Calculated results with some random noise added

Calculations on H_{i}-V_{Al} in alpha-Al2O3 with approximate HSE06 (remark: v_Al can rearrange into a lower defect) yield a pairing energy for Fermi energy at mid-gap (isolated defects minus complex) of 2.54 eV. Calculations on a vacancy of Ca next to interstitial F in CaF2 (Fm-3m) with approximate HSE06 (remark: the host may rearrange around v_Ca(0)) yield a pairing energy for neutral pair from neutral constituents (isolated defects minus complex) of 1.05 eV. Calculations on F_{i}-Sn_{Hf} in monoclinic HfO2 (P2_1/c) with approximate HSE06 (remark: Sn_Hf–F_i can rearrange into a lower defect; F_i can rearrange into a lower defect) yield a pairing energy for Sn_{Hf} (q = -2) + F_{i} (q = -1) ⇌ (Sn_{Hf}–F_{i}) (q = -3) (isolated defects minus complex) of 0.18 eV. Calculations on H_{i}-Zn_{Ga} in β-Ga2O3 with approximate HSE06 yield a (+/0) CTL above the VBM of 0.65 eV. With approximate r2SCAN, we obtain for Mo-vacancy-assisted migration of Mo-site Ru in Mo (Im-3m) (bcc) a migration energy (E_m) for three-dimensional transport of 1.28 eV. With approximate HSE06, we obtain for O_{i}-In_{Si} in diamond cubic Si (Fd-3m) a pairing energy for In_{Si} (q = 0) + O_{i} (q = 0) + h⁺ ⇌ (In_{Si}–O_{i}) (q = +1) (isolated defects minus complex) of 0.3 eV. Calculations on C on N's site next to a vacancy of O in Si2N2O (Cmc21) with approximate HSE06 yield a (−/2−) CTL above the VBM of 6.04 eV. Calculations on H_{i}-Te_{Sb} in GaSb-I with approximate HSE06 (remark: the host may rearrange around Te_Sb–H_i(0); at or just beyond a band edge in HSE06) yield a (2+/0) CTL below the CBM of 0.68 eV. Calculations on Al on Ge's site next to B on Ge's site in diamond-cubic Ge (Fd-3m) with approximate HSE06 yield a pairing energy for neutral pair from neutral constituents (isolated defects minus complex) of -0.04 eV. With approximate HSE06, we obtain for Cd on In's site next to Mg on In's site in zinc-blende InP (F-43m) (remark: the host may rearrange around Cd_In–Mg_In(0)) a pairing energy for neutral pair from neutral constituents (isolated defects minus complex) of -0.08 eV. Calculations on Li migration by the interstitial mechanism in In2O3 (Ia-3) (bixbyite, charge +1) with approximate r2SCAN yield a migration energy (E_m) for three-dimensional transport of 0.43 eV. With approximate HSE06, we obtain for diffusion of interstitial Ru in Sc2O3 (Ia-3) (bixbyite, doubly positive) (remark: At the highest saddle the closed shell isn't the lowest electronic state; If the spin changes on the way, to 2 unpaired electrons, the barrier in r2SCAN could be as low as 3.01 eV; If the spin changes on the way, to 2 unpaired electrons, the barrier in HSE06 could be as low as 3.08 eV) a migration energy (E_m) for three-dimensional transport of 3.61 eV. With approximate HSE06, we obtain for Sr_{Hf}-Sr_{Hf} in ordered Hf0.5Zr0.5O2 (Pc) (an ordered alloy) (remark: the host may rearrange around Sr_Hf–Sr_Hf(+1); a lower state of Sr_Hf–Sr_Hf(+1) may be missing; the host may rearrange around Sr_Hf–Sr_Hf(0)) a (+/0) CTL above the VBM of 0.92 eV. With approximate HSE06, we obtain for Li_{Ga}-Al_{Ga} in wurtzite GaN (P6_3mc) a (−/2−) CTL below the CBM of 2.37 eV. With approximate r2SCAN, we obtain for Zn migration by the vacancy mechanism in CdTe (F-43m) (zinc-blende, on Cd's site, paired with a vacancy of Cd, charge -2) a migration energy (E_m) for three-dimensional transport of 1.96 eV. Calculations on B on N's site next to interstitial H in h-BN (P63/mmc) with approximate HSE06 yield a (0/−) CTL above the VBM of 2.36 eV. Calculations on V_{O}-Li_{Be} in wurtzite BeO (P6_3mc) with approximate HSE06 yield a (+/0) CTL below the CBM of 4.75 eV. Calculations on P_{Si}-N_{O} in hafnon (HfSiO4) with approximate HSE06 yield a pairing energy for N_{O} (q = +1) + P_{Si} (q = +1) ⇌ (N_{O}–P_{Si}) (q = +2) (isolated defects minus complex) of -0.31 eV. Calculations on Ge_{Y}-Al_{Y} in cubic Y2O3 (Ia-3) with approximate HSE06 (remark: some electrons of Al_Y–Ge_Y(-3) may be the host's own; some electrons of Al_Y–Ge_Y(-5) may be the host's own; Al_Y–Ge_Y(-5) may not be converged) yield a (3−/5−) CTL above the VBM of 5.29 eV. With approximate HSE06, we obtain for H_{i}-V_{O} in monoclinic ZrO2 a pairing energy for V_{O} (q = 0) + H_{i} (q = -1) ⇌ (V_{O}–H_{i}) (q = -1) (isolated defects minus complex) of 0.55 eV. Calculations on Zn_{Ga}-Li_{Zn} in InGaZnO4 (P2/m) (an ordered alloy) with approximate HSE06 yield a (−/2−) CTL above the VBM of 1.59 eV. Calculations on B on C's site next to Cl on C's site in 4H-SiC (P63mc) with approximate HSE06 yield a (−/2−) CTL below the CBM of -0.34 eV. Calculations on Ga-vacancy-assisted migration of Ga-site Ge in GaP (F-43m) (zinc-blende, doubly negative) with approximate r2SCAN yield a migration energy (E_m) for three-dimensional transport of 2.48 eV. With approximate HSE06, we obtain for Si_{Ge}-P_{Ge} in alpha-quartz GeO2 a pairing energy for Fermi level at the host's own trapped hole's level (isolated defects minus complex) of 0.11 eV.